To the reader: each result here is what a machine-learned model estimates the named functional would give, not a calculation or measurement. Some random noise has been added.

Evaluating the work of adhesion (energy per area to part the interface into relaxed surfaces, leaving the impurity where the energy is lower) for an overlayer of Sn(100) on TiSi(001) (FeB type) with a sheet density of 1.1e15 fluorine atoms per cm² at the buried interface (remark: not checked against measurements) with surrogate DFT-r2SCAN gives 0.16 J/m².
The surrogate r2SCAN+rVV10 functional places the work of separation for Rh(001) on ZrO₂(100) (polar orthorhombic hafnia structure) with 4.9e14 atoms/cm² of oxygen where the two meet (remark: this method failed a lab check: a work of adhesion's change between two substrates) at 2.29 J/m².
What does surrogate DFT-r2SCAN give for the relaxed work of adhesion of the Rh(111)/LaPO₄(010) (monazite type) junction incorporating boron at 5.8 atoms per nm² (remark: not checked against measurements)? 0.7 J/m².
Within surrogate DFT-HSE06, the binding energy (positive if they attract) (between neutral defects) for interstitial Hf next to interstitial vanadium in MgO (Fm-3m) comes to 4.22 eV.
The table lists the surrogate DFT-r2SCAN interface segregation energy (referenced to the dopant inside the semiconductor, negative if the best interface site attracts it) for arsenic on a host lattice site at the junction of V₅Si₃ and Ge(100) (remark: an idealized interface) as about -1.50 eV.
For Ag(111) on Sr₂TiO₄(001) (K2NiF4 type) with 13.3 atoms of chromium per square nanometre where the two meet (remark: not checked against measurements), the surrogate DFT-r2SCAN relaxed separation work is 1.2 J/m².
Surrogate DFT-r2SCAN puts the dopant segregation energy (positive if the dopant prefers the semiconductor interior to every interface site) for substitutional indium on the Si site sitting between the Rh₂Ge film and the Si(100) surface (remark: an idealized interface) at about -1.88 eV.
With exchange and correlation described by surrogate DFT-r2SCAN, the dopant segregation energy (best interface site relative to the semiconductor interior, negative if the interface is preferred) for phosphorus on a host lattice site placed at the Lu-on-Si(111) interface (remark: an idealized interface) is -1.39 eV.
Checked the surrogate r2SCAN+rVV10 work of adhesion (energy per area to part the interface into relaxed surfaces, leaving the impurity where the energy is lower) for a layer of In(101) on a substrate of B-terminated Mo₂B(001) (CuAl2 type) with 7.6e14 atoms/cm² of chromium sandwiched between them (remark: this method has passed no lab check, and failed one on pairs that react) and got about 2.8 J/m².
The surrogate DFT-HSE06 value of the binding energy (neutral pair from neutral constituents, > 0 is attractive) for the Pt–Ta complex (Pt_Si–Taᵢ) in zinc-blende SiGe (F4̄3m, ordered alloy) is about 1.81 eV.
